## Sr2NiGe3 (space group No. 25), (112) slab
ML-r²SCAN+rVV10 results
work function: 3.51 eV